Machine-learning estimates, not calculations

4H-SiC, Al in place of one C atom next to Ru substituting for Si by ML-HSE06 (remark: shallow levels aren't counted) -> +2/+1 charge-state transition energy above the VBM 0.35 eV
monoclinic HfO2, B-on-Hf substitution adjacent to Ba occupying one Hf site by ML-HSE06 -> complex binding energy for total charge 0 2.32 eV
diamond-cubic Ge (Fd-3m), complex of one Sn atom in place of a host Ge atom and interstitial F at nearest-neighbour separation by ML-estimated HSE06 -> binding energy for all-neutral constituents -0.01 eV
wurtzite ZnO (P63mc), first-neighbour pair formed by the N interstitial and the O monovacancy by ML-predicted HSE06 (remark: shallow levels aren't counted) -> +1/-1 thermodynamic level below the CBM 0.17 eV